Machine-learning estimates, not calculations

Formula; Space group; Case; Functional; Remark; Result
anatase TiO2; -; F(O)–Cu(Ti) center; ML-HSE06; -; binding energy (energy cost of separating the pair) for Fermi level at the host's own trapped hole's level 0.25 eV
4H-SiC; -; N(i)–Mg(Si) center; ML-predicted HSE06; shallow levels aren't counted; (-1/-2) thermodynamic transition level above the valence band edge 2.43 eV
monoclinic HfO2; P21/c, #14; C(i)–Nb(Hf) center; surrogate HSE06; shallow levels aren't counted; (+1/-1) thermodynamic transition level above the valence band edge 3.17 eV
zinc-blende GaP; F-43m, #216; Ni(i)–W(Ga) center; ML-estimated HSE06; shallow levels aren't counted; (0/-1) thermodynamic transition level above the valence band edge 1.83 eV
bcc Ta; -; migration of the F(Ta)–V(Ta) pair; ML-r²SCAN; -; migration barrier 1.11 eV
corundum (Al2O3); -; Sn(Al)–Cl(O) center; surrogate HSE06; -; binding energy (energy cost of separating the pair) for Fermi energy at the valence band edge -0.41 eV
ZrSiO4; I41/amd; N on O's site next to W on Zr's site; ML-predicted HSE06; -; binding energy (energy cost of separating the pair) for N(O) (q = -1) + W(Zr) (q = +1) → (N(O)-W(Zr)) (q = 0) 1.24 eV
rhombohedral LaAlO3; R-3c, #167; C(La)–Ag(La) center; estimated HSE06; -; binding energy (energy cost of separating the pair) for Ag(La) (q = 0) + C(La) (q = +2) → (Ag(La)-C(La)) (q = +2) 0.98 eV
hafnium zirconium oxide (HfZrO4); Pc, #7; N(O)–Cu(Hf) center, an ordered alloy; surrogate HSE06; shallow levels aren't counted; (-2/-3) thermodynamic transition level above the valence band edge 2.79 eV
2H-WS2; -; Ti(W)–C(S) center; ML-HSE06; -; binding energy (energy cost of separating the pair) for neutral pair from neutral constituents 0.3 eV
wurtzite ZnO; P63mc, #186; H(i)–Nb(Zn) center; ML-HSE06; shallow levels aren't counted; (+3/+2) thermodynamic transition level above the valence band edge 1.52 eV
beta-Si3N4; P63/m; B on Si's site next to interstitial C; estimated HSE06; shallow levels aren't counted; (+1/0) thermodynamic transition level above the valence band edge 2.24 eV
indium gallium zinc oxide (InGaZnO4); P2/m, #10; Li(i)–Cd(In) center, an ordered alloy; surrogate HSE06; -; binding energy (energy cost of separating the pair) for Fermi energy at the conduction band edge 0.57 eV
zinc-blende InP; F-43m, #216; Si(In)–C(In) center; surrogate HSE06; shallow levels aren't counted; (+2/0) thermodynamic transition level above the valence band edge 1.03 eV
bixbyite In2O3; Ia-3; interstitial F next to interstitial Fe; ML-predicted HSE06; -; binding energy (energy cost of separating the pair) for neutral pair from neutral constituents 2.22 eV
zinc-blende BN; -; H(i)–Ga(B) center; ML-HSE06; -; binding energy (energy cost of separating the pair) for Ga(B) (q = 0) + H(i) (q = +1) → (Ga(B)-H(i)) (q = +1) 0.45 eV
periclase (MgO); -; Sc(Mg)–Ca(Mg) center; ML-estimated HSE06; shallow levels aren't counted; (+1/0) thermodynamic transition level above the valence band edge 6.19 eV
zinc-blende ZnSe; -; migration of the Sc(Zn)–V(Zn) pair, q = -1; ML-estimated r²SCAN; -; migration barrier 1.49 eV
monoclinic ZrO2; P21/c, #14; In(Zr)–Ga(Zr) center; estimated HSE06; -; binding energy (energy cost of separating the pair) for Ga(Zr) (q = +1) + In(Zr) (q = 0) → (Ga(Zr)-In(Zr)) (q = +1) 1.3 eV
β-Ga2O3; -; Co(i) diffusion, q = +2; ML-estimated HSE06; -; migration barrier 0.43 eV
sinoite (Si2N2O); -; N(O)–Be(Si) center; ML-predicted HSE06; shallow levels aren't counted; (+2/+1) thermodynamic transition level above the valence band edge 0.56 eV
diamond cubic Si; Fd-3m, #227; P(Si)–Lu(Si) center; ML-predicted HSE06; shallow levels aren't counted; (+1/0) thermodynamic transition level below the conduction band edge 1.03 eV
bulk 2H-MoS2; -; Si(i) diffusion, q = -2; estimated HSE06; -; migration barrier 1.07 eV
A-La2O3; -; V(La)–Mg(La) center; estimated HSE06; shallow levels aren't counted; (-2/-4) thermodynamic transition level above the valence band edge 1.83 eV